Compound & Space group & System & Method & Remark & Result \\
\hline
TiGeI & Cmcm & (1 3 0) surface & ML-r²SCAN & - & work function 4.46 eV \\
PtK₂S₂ & Immm & Pt vacancy & ML-HSE & further charges may be stable & transition level above valence band (0/-1) 0.88 eV \\
YCu3At6 & Pmn21 & - & ML-r2SCAN+rVV10 & - & energy of formation -0.49 eV/atom \\
Lu₂Sr₂O₅ & Pbam & - & ML-r²SCAN & - & predicted band gap 3.40 eV \\
Mn & Im-3m & single lanthanum impurity atom & ML-r²SCAN & - & heat of solution from its element 2.37 eV \\
a-SiCaPOx (Si:Ca:P = 51:27:22) & - & - & ML-r2SCAN with HSE06's shift & a learned potential made the glass; this method failed a lab check & predicted Tauc gap 7.08 eV \\
amorphous In–Mo alloy (61 at.% In and 39 at.% Mo) & - & - & ML-r2SCAN+rVV10 & a learned potential made the glass & Young's modulus 70 GPa \\
thallium(0001) on a boron nitride (0001) (layered boron nitride structure) substrate & - & - & ML-r2SCAN+rVV10 with HSE06 band edges & - & electron barrier 2.32 eV \\
Ta₈Sn₅O₂₂ & P6₃/m & F incorporated on the O sublattice, at the allowed chemical potentials that minimize its formation energy & ML-r2SCAN with HSE06 band edges & further charges may be stable & formation energy with Fermi level in mid gap 0.29 eV \\
a-MgAlScOx (Mg:Al:Sc = 56:23:21) & - & - & ML-HSE & a learned potential made the glass & predicted gap with tail states 4.79 eV \\
ScAl2 & P63/mmc & (11-20) surface & ML-r²SCAN & - & work function 4.17 eV \\
Cu₆Hf₄Y & Cmcm & (0 0 1) surface & an ML model of the study of adsorption in HSE06+D4 (starting from r2SCAN's structures) & - & adsorption energy of CO by HSE06+D4 -2.89 eV \\
a-Sn–Ge–C (6 at.% Sn, 8 at.% Ge and 86 at.% C, density 2.232 g/cm³) & - & - & ML-r2SCAN+rVV10 & a learned potential made the glass & Young's modulus 205 GPa \\
Cu₆Nb₅Mg₂Ge₅ & I4/m & - & ML-r²SCAN & - & bulk modulus 149 GPa \\
BaSn₀.₇₅Ge₀.₂₅O₃/barium stannate heterostructure on SrSnO₃(001) & - & - & an ML model of a dielectric-dependent hybrid + SOC & this method failed a lab check & electron barrier from the first layer into the second 0.64 eV \\
V₄Ti₃Ta₂Ca₃O₂₄ & C2/c & - & ML-r²SCAN & - & static permittivity 40.4 \\